Sc2MnCo3 (P63/mmc) by ML-r2SCAN => formation energy per atom -0.23 eV atom⁻¹
CaLa2HfO6 (R-3) by ML-r2SCAN => high-frequency dielectric constant ε∞ 4.23
MgGa₂SiC₄ (#121), Li dopant on a Mg site by ML-HSE06 (remark: further charges may be stable) => acceptor ionization energy (1-/0) 0.28 eV
Cs₂Se (210) surface (#225), from the bulk band edges by ML-HSE06 => ionization energy 3.56 eV
CaZnS₂ (101̄0) surface (#152) by ML-r2SCAN => ionization energy 5.58 eV
Y₃Mg₆Be₂Si₁₈B₃₆C₄ (#12) by ML-HSE06 => ε(0) 16.7
amorphous 71ZrO₂-29TeO₂ (mol%) by ML-r²SCAN+rVV10 (remark: a learned potential made the glass) => ΔE_form -2.90 eV atom⁻¹
ThMo2O8 (Cm) by ML-r²SCAN+U+rVV10 => shear modulus 24.7 GPa
Bi3Ti3O11 (Pn-3) by ML-r2SCAN => formation energy per atom -2.33 eV atom⁻¹
amorphous N59Si34H7 at 2.869 g/cm³ by ML-r2SCAN (remark: a learned potential made the glass) => static relative permittivity εr 7.6
MgPd₅Se (#123) by ML-r2SCAN => bulk modulus 141 GPa
BaCoUO6 (C2), at 300 K by ML-r²SCAN+U => lattice contribution to thermal conductivity in the isotopically pure limit 3.3 W m-1 K-1
Fm-3m MgS(100) on Fm-3m KBr(100) by ML-r²SCAN+rVV10 with HSE06 band edges => valence-band offset (film minus the substrate) 1.38 eV
Y₃VPt₁₂ (102) surface (#123) by ML-r2SCAN => E_vac − EF 4.35 eV
CeTi₃Mn₂Te₁₂ (#25) by ML-r²SCAN+rVV10 => shear modulus 18.0 GPa
IrCdAl₂ (#225) by ML-r²SCAN+rVV10 => shear modulus 41.3 GPa
MgRuRh6 (P4/mmm) by ML-r2SCAN => bulk modulus 237 GPa
Y2ZrBi (Fm-3m), (110) surface by ML-r2SCAN => adsorption energy E_ads of O at the r2SCAN level -3.50 eV
Cu₃TaS₄(100) on top of HfS₃(001) by ML-r²SCAN+rVV10 with HSE06 band edges => valence-band offset (film minus the substrate) 1.10 eV
interface of SrHf₀.₂₅Ge₀.₇₅O₃ with SrZr₀.₂₅Hf₀.₇₅O₃ on NdScO₃(001) by an ML model of a dielectric-dependent hybrid with spin–orbit coupling (remark: this method failed a lab check) => valence-band offset (first layer minus the second layer) 0.57 eV
ScAlTiO₅ (#129), at 300 K by ML-r2SCAN => lattice contribution to thermal conductivity in the isotopically pure limit 8.0 W m-1 K-1
LuNi7O12 (Im-3) by ML-HSE06 => predicted electronic band gap 0.00 eV
AgScO₂(0001) on top of BeO(0001)B, coincidence cell 2 by ML-r²SCAN+rVV10 with HSE06 band edges => valence-band offset (film minus the substrate) 3.08 eV
ZrNi₂Si₂ on H-terminated diamond(001) by ML-r2SCAN => interface energy 2.18 J m-2
MoPd2Rh2 (C2/m) by ML-r2SCAN => formation energy per atom -0.08 eV atom⁻¹
Mg₂MnWO₆ (#146) by ML-HSE06 => high-frequency dielectric constant ε∞ 4.20
La3N4H3 (I4mm), at 300 K by ML-r2SCAN => lattice contribution to thermal conductivity in the isotopically pure limit 2.81 W m-1 K-1
amorphous 90.7SnO₂-9.3In₂O₃ (mol%) by ML-r²SCAN with HSE06's shift (remark: a learned potential made the glass; this method failed a lab check) => predicted Tauc band gap 2.14 eV
Ag(001)/MoSi₂(110) by ML-r²SCAN+rVV10 (remark: this method failed a lab check) => work of separation (WoS) 2.11 J m-2
NaScO₂ (112̄0) surface (#166), from the bulk band edges by ML-r2SCAN => ionization energy 4.95 eV
MgTiSiO5 (P1) by ML-r2SCAN => ε(0) 20.5
ScB₂ (101̄1) surface (#191) by ML-r2SCAN => adsorption energy E_ads of H at the r2SCAN level -1.17 eV